Calculated results with some random noise added

1. 4H-SiC (space group P63mc), C on Si's site next to F on C's site: approximate DFT-HSE06 association energy for (C_Si-F_C)[+1] from C_Si[0] + F_C[+1] (positive = bound) 1.42 eV
2. wurtzite ZnO (space group P63mc), F on O's site next to Na on Zn's site: approximate DFT-HSE06 (remark: a level of Na_Zn may be missing) association energy for neutral pair from neutral constituents (positive = bound) 3.44 eV
3. rhombohedral lanthanum aluminate (space group R3̄c), oxygen–aluminum divacancy (V_O–V_Al): approximate DFT-HSE06 association energy for neutral pair from neutral constituents (positive = bound) 7.13 eV
4. diamond cubic Si (space group Fd-3m), interstitial C next to interstitial F: approximate DFT-HSE06 association energy for Fermi level at the valence band maximum (positive = bound) 0.66 eV
5. m-hafnium oxide, Zr substituting for Hf paired with S substituting for O (Zr_Hf–S_O): approximate DFT-HSE06 (remark: S_O–Zr_Hf(+6) has rearranged away from the named sites; S_O–Zr_Hf(+6) may not be converged; S_O(+8) may not be converged) association energy for Fermi level at the host's own trapped hole's level (positive = bound) -0.76 eV
6. 2H-tungsten diselenide, Re substituting for W paired with O substituting for Se (Re_W–O_Se): approximate DFT-HSE06 (remark: the donor level of Re_W is probably too deep) association energy for Fermi level at the conduction band minimum (positive = bound) -0.49 eV
7. monoclinic zirconia (space group P2₁/c), La substituting for Zr paired with Hf substituting for Zr (La_Zr–Hf_Zr): approximate DFT-HSE06 association energy for neutral pair from neutral constituents (positive = bound) 0.4 eV
8. sapphire (alumina), O monovacancy paired with Hf substituting for Al (V_O–Hf_Al): approximate DFT-HSE06 association energy for (Hf_Al-V_O)[+3] from Hf_Al[+1] + V_O[+2] (positive = bound) -1.03 eV
9. α-quartz silica (space group P3₂21), Cu at an interstitial site paired with Sn substituting for Si (Cuᵢ–Sn_Si): approximate DFT-HSE06 association energy for (Sn_Si-Cuᵢ)[+2] from Sn_Si[0] + Cuᵢ[+2] (positive = bound) 0.06 eV
10. zircon-type hafnium silicate, N substituting for O paired with B substituting for Si (N_O–B_Si): approximate DFT-HSE06 (remark: B_Si–N_O(+1) has rearranged away from the named sites) association energy for (B_Si-N_O)[+1] from B_Si[0] + N_O[+1] (positive = bound) 3.24 eV
11. ZrSiO₄ (zirconium silicate) (space group I4₁/amd), Al substituting for Si paired with Al substituting for Si (Al_Si–Al_Si): approximate DFT-HSE06 association energy for Fermi level in the middle of the gap (positive = bound) -0.12 eV
12. BN (boron nitride) (space group F4̄3m), O substituting for N paired with Be substituting for B (O_N–Be_B): approximate DFT-HSE06 association energy for neutral pair from neutral constituents (positive = bound) 6.89 eV